# Predictions of a model fitted to DFT

Calculations on Zr3Mo2C2 (R-3m) with ML-DFT-r2SCAN yield a bulk modulus of 185 GPa.
With ML-DFT-r2SCAN, we obtain for Cu3B5O9 (P212121) a bulk modulus of 109 GPa.
Calculations on CoIr (R3) with ML-DFT (LDA) yield a bulk modulus of 315 GPa.
With ML-DFT-r2SCAN, we obtain for HfCo2 (Fd-3m) a bulk modulus of 183 GPa.
With ML-DFT-r2SCAN, we obtain for Ti3Nb6W2C10 (P4/nmm) a bulk modulus of 303 GPa.
With ML-DFT-r2SCAN, we obtain for In2AlCrS6 (Pmn21) a bulk modulus of 53 GPa.
Calculations on BaRh2GaGe (I4mm) with ML-DFT-r2SCAN yield a bulk modulus of 65 GPa.
With ML-r2SCAN+rVV10, we obtain for KErMgBr6 (P312) a bulk modulus of 17 GPa.